A fitted model's guesses for possibly hypothetical materials

With ML-r²SCAN, we obtain for Sr₃Pd on an a-ZrO₂ substrate, interfacial oxygen 7 nm⁻² (remark: a learned potential made the glass; this method failed a lab check) an effective work function of 3.6 eV.
Calculations on crystalline Ni₃Ir on an a-Al₂O₃ substrate with ML-r²SCAN (remark: a learned potential made the glass; this method failed a lab check) yield an effective work function of 5.0 eV.
With ML-r²SCAN, we obtain for largely disordered PtTi on an a-Al₂O₃ substrate, interfacial oxygen 4.5 nm⁻² (remark: a learned potential made the glass; this method failed a lab check) an effective work function of 4.4 eV.
With ML-r²SCAN, we obtain for CaPb on an a-SiO₂ substrate (remark: a learned potential made the glass; this method failed a lab check) an effective work function of 3.1 eV.